Machine-learning estimates, not calculations

WN(0001)/Li(100)
functional: ML-r²SCAN+rVV10
W_sep: 4.23 J m⁻²